PdRb<sub>2</sub>Se<sub>16</sub> [P-4b2, no. 117], (001) face by ML-r2SCAN meta-GGA => surface energy γ 0.15 J/m2
garnet-type Zn<sub>3</sub>Ca<sub>3</sub>Te<sub>2</sub>O<sub>12</sub>, chlorine dopant on an oxygen site, in the growth that favours it most by ML-r²SCAN with HSE06 band edges (remark: further charges may be stable) => formation energy (E<sub>F</sub> = E<sub>g</sub>/2) 1.49 eV
Cu4Li2S5Te3V2 [Cc], diffusion of interstitial vanadium, ion charge: 1, path: the easiest by ML-HSE06 on a learned potential's paths => migration barrier 1.05 eV
Pd<sub>2</sub>MnTa [P4/mmm, no. 123] by ML-r2SCAN meta-GGA => G 90 GPa
In<sub>6</sub>NbTi<sub>3</sub>Si<sub>14</sub> [P1, no. 1] by ML-r2SCAN meta-GGA => bulk elastic modulus 98 GPa
Zn<sub>5</sub>O<sub>4</sub>S [Cm, no. 8], aluminum dopant on a zinc site by ML-HSE06 hybrid DFT (remark: further charges may be stable) => E(0/+1) - E<sub>VBM</sub> 2.28 eV
InSc<sub>2</sub>Ge<sub>2</sub> [P4/mbm, no. 127] by ML-HSE06 hybrid DFT => estimated band gap 0.00 eV
ordered BeAl<sub>0.5</sub>Ga<sub>0.5</sub>CoO<sub>4</sub> [Pnma, no. 62] by ML-r²SCAN+U => enthalpy of formation -2.33 eV per atom
Lu<sub>0.5</sub>Ta<sub>0.5</sub>O<sub>1.71</sub>N<sub>0.19</sub> deposited on GaN by ML-r²SCAN with hybrid band edges (remark: a learned potential made the glass; this method failed a lab check) => conduction band offset (barrier for electrons) 1.35 eV
NbPd<sub>3</sub>(001)/monoclinic HfZrO<sub>4</sub>(001) [ferroelectric hafnia (100)] by ML-r²SCAN+rVV10 with HSE06 band edges (remark: this method failed a lab check) => Schottky barrier Φ<sub>n</sub> 1.44 eV
PtRh<sub>4</sub>Ni<sub>4</sub> [I4/mmm, no. 139], (001) face by ML-r2SCAN meta-GGA => work function φ 4.74 eV
a-In<sub>17</sub>Ge<sub>26</sub>Se<sub>57</sub> (at.%) by ML-r2SCAN meta-GGA (remark: a learned potential made the glass) => zero-frequency dielectric constant 15.0
P-6m2 MoP(10-11) on F-43m CdS(110) by ML-r²SCAN+rVV10 with HSE06 band edges (remark: this method failed a lab check) => Schottky barrier Φ<sub>n</sub> 0.15 eV
La<sub>0.5</sub>Bi<sub>0.5</sub>YO<sub>3</sub>/SrTiO<sub>3</sub> heterostructure (substrate: PbZr<sub>0.25</sub>Hf<sub>0.75</sub>O<sub>3</sub>(001)) by an ML model of a dielectric-dependent hybrid + spin-orbit coupling (remark: this method failed a lab check) => band offset CBM(SrTiO<sub>3</sub>) − CBM(La<sub>0.5</sub>Bi<sub>0.5</sub>YO<sub>3</sub>) -1.27 eV
CuNb<sub>4</sub>Sc<sub>6</sub>SiC<sub>10</sub> [P-6m2, no. 187] by ML-r2SCAN meta-GGA => G 131 GPa
La<sub>4</sub>AsS<sub>3</sub> [Pm-3m, no. 221] by ML-r²SCAN+rVV10 => plasma frequency 4.81 eV